{"compound": "Pm-3m ScPd3(110) on Fd-3m C(111)", "method": "ML-r²SCAN+rVV10 with HSE06 band edges", "remark": "this method failed a lab check", "n-SBH [eV]": 4.23}
{"compound": "Fm-3m Pt(111) on I4/mmm Sr2TiO4(001)", "method": "ML-r²SCAN+rVV10 with HSE06 band edges", "remark": "this method failed a lab check", "n-SBH [eV]": 0.93}
{"compound": "P42/mnm RuO2(100) on R-3m La2GeI2(0001)", "method": "ML-r²SCAN+rVV10 with HSE06 band edges", "remark": "this method failed a lab check", "n-SBH [eV]": 0.51}
{"compound": "P-421c Pd4Se(100) on Pnma LaLuO3(100)", "method": "ML-r²SCAN+rVV10 with HSE06 band edges", "remark": "this method failed a lab check", "n-SBH [eV]": 3.82}
{"compound": "hexagonal Ru7B3(10-10) on rhombohedral Bi2Te3(0001)", "method": "ML-r²SCAN+rVV10 with HSE06 band edges", "remark": "this method failed a lab check", "n-SBH [eV]": -0.50}
{"compound": "Pm-3m ScPd3(100) on Fd-3m C(111)", "method": "ML-r²SCAN+rVV10 with HSE06 band edges", "remark": "this method failed a lab check", "n-SBH [eV]": 4.36}
{"compound": "rhombohedral PtTe(0001) on rhombohedral CaMgC2O6(10-14)", "method": "ML-r²SCAN+rVV10 with HSE06 band edges", "remark": "this method failed a lab check", "n-SBH [eV]": 3.91}
{"compound": "413 MAX phase AlTi4N3(0001) on triclinic In4Sn3O12(001)", "method": "ML-r²SCAN+rVV10 with HSE06 band edges", "remark": "this method failed a lab check", "n-SBH [eV]": -0.71}
{"compound": "fcc Ni(111) on trigonal CaO2H2(0001)", "method": "ML-r²SCAN+rVV10 with HSE06 band edges", "remark": "this method failed a lab check", "n-SBH [eV]": 3.82}
{"compound": "I41md NbP(103) on I4122 CdAs2(100)", "method": "ML-r²SCAN+rVV10 with HSE06 band edges", "remark": "this method failed a lab check", "n-SBH [eV]": 0.24}
{"compound": "α2-Ti3Al(10-10) on rhombohedral Ga2O3(0001)", "method": "ML-r²SCAN+rVV10 with HSE06 band edges", "remark": "this method failed a lab check", "n-SBH [eV]": 0.44}
{"compound": "Pm-3m NdHg(100) on C2/c Ta2O5(100)", "method": "ML-r²SCAN+rVV10 with HSE06 band edges", "remark": "this method failed a lab check; 4f levels left out", "n-SBH [eV]": 0.32}